Estimates, from a fitted model

Columns: ML-estimated mean atomic volume [Å³]; ML-estimated shear modulus μ [GPa]; ML-estimated highest phonon frequency [cm⁻¹]; ML-estimated formation energy [eV atom⁻¹]
Dy10O19 (P42/n) is 13.11 71 713 -3.47
GdCeI4 is 37.3 10 163 -1.58
KReSeO3 is 20.2 11 851 -1.54
orthorhombic LuSiPd (Pnma) is 17.57 60 333 -1.03
Nd2Gd4Te6S3 is 28.9 27 246 -1.86
Ca2InIrO6 is 12.14 60 703 -2.16
Lu2Ge3 is 20.1 51 231 -0.73
Na3GaF6 is 12.36 26 577 -3.06